In place of calculations or measurements, all entries below give a machine-learned model's estimate of what the named method would yield. Some random noise has been added.

The binding energy of the added interstitial for an extra Zn atom between lattice sites added to a complex of one vacancy and one As on adjoining lattice sites in silicon (remark: all defects neutral), according to ML-estimated HSE06, is 5.02 eV.
The ML-estimated r2SCAN data give the energy of segregation (dopant at the optimal interface site minus dopant in the semiconductor) for Al at a site normally held by Si at the Y3Au2/Si(001) interface (remark: an idealized interface) as -1.6 eV.
We consider one Te atom in place of a host Se atom immediately neighbouring As substituting for Se in monolayer MoSe2, for which the ML-estimated HSE06 neutral-state binding energy is 0.3 eV.
ML-estimated HSE06 predicts the neutral-pair binding energy (positive when the pair is more stable than its separate neutral parts) for SiGe with the Au_Si substitutional defect sitting right next to the F interstitial to be about 0.57 eV.
With exchange and correlation described by ML-estimated r2SCAN, the best-site segregation energy (interface minus semiconductor interior) for interstitial O at the Si(001) face beneath a layer of ZrGe (remark: an idealized interface) is about -1.17 eV.
The entry for an interstitial Na atom located at the Si(110)/TiIr (relaxed from COD 1523519) boundary (remark: an idealized interface) records the ML-estimated r2SCAN dopant segregation energy (positive if the dopant prefers the semiconductor interior to every interface site) as -1.29 eV.
Note that the ML-estimated HSE06 interstitial detachment energy (cost of moving the added interstitial far from the cluster, all species neutral) for a single Si2V defect in Ge (Fd-3m) after capturing one Co atom in an interstitial position is about 4.17 eV.
The pair binding energy (energy of the isolated neutral defects minus that of the neutral pair) that ML-estimated HSE06 assigns to a single Pt adatom paired with the C adatom at nearest-neighbour distance in monolayer MoS2 is 2.3 eV.
This section concerns a single Sn atom replacing Ga and Ta at an interstitial site in adjacent positions in the β-Ga2O3 lattice, whose defect binding energy (pair and separate parts all uncharged, positive means bound) in ML-estimated HSE06 is -0.5 eV.
For the defect-pair binding energy of one vanadium atom in place of a host Ge atom with a single Y atom replacing Ge as its nearest neighbour in Ge (remark: all defects neutral), ML-estimated HSE06 yields about 2.37 eV.
